Rough figures, taken from calculations and perturbed at random

{"formula": "germanium", "case": "complex of one B atom in place of a host Ge atom and interstitial O at nearest-neighbour separation", "xc": "approximate HSE06", "binding energy when E_F lies at mid-gap [eV]": 1.27}
{"formula": "bixbyite Sc2O3", "case": "Mg substituting for Sc and a vacancy left by a missing O atom on neighbouring sites", "xc": "approximate HSE06", "binding energy (positive if they attract) (between neutral defects) [eV]": 3.74}
{"formula": "α-quartz SiO2", "sg": "P3221", "case": "Hf occupying one Si site immediately neighbouring one F atom in place of a host O atom", "xc": "approximate HSE06", "remark": "the host may rearrange around F_O(0)", "binding energy in the neutral charge state [eV]": 0.25}
{"formula": "Hf0.5Zr0.5O2 in hafnia's polar orthorhombic form, with Hf and Zr in alternate (001) planes", "case": "Ta on Hf's site next to interstitial O", "xc": "approximate HSE06", "remark": "the host may rearrange around Ta_Hf–O_i(-3)", "binding energy for Ta_Hf(-1) + O_i(-2) → Ta_Hf–O_i(-3) [eV]": -0.4}
{"formula": "hexagonal La2O3", "case": "nearest-neighbor pair of an extra, interstitial hydrogen atom and strontium at a lanthanum site", "xc": "approximate HSE06", "charge-conserving binding energy for Sr_La(-1) + H_i(-1) → Sr_La–H_i(-2) [eV]": -0.47}
{"formula": "2H-WSe2", "case": "Cl_Se substitution next to Ta in place of one W atom", "xc": "approximate HSE06", "binding energy (positive if they attract) (Fermi level at the conduction band's bottom) [eV]": 0.49}
{"formula": "zinc-blende ZnSe", "case": "Cl on the Se sublattice paired with substitutional Cl on the Se site at nearest-neighbour distance", "xc": "approximate HSE06", "binding energy for Cl_Se(+1) + Cl_Se(+1) → Cl_Se–Cl_Se(+2) [eV]": -0.43}
{"formula": "zinc-blende GaAs", "case": "B_Ga-Te_As pair", "xc": "approximate HSE06", "Fermi-level-dependent binding energy at the valence band's top [eV]": 0.38}